ML-r²SCAN+U and HSE06 predicts that orthorhombic Li2FeTiO4 (space group Imma) has an electronic part of the relative permittivity (εel) of 4.58.

ML-r²SCAN+rVV10 predicts that the Mo(111)/BaSrTi2O6(110) [perovskite (100)] interface (remark: this method failed a lab check) has a W_sep of 2.51 J/m².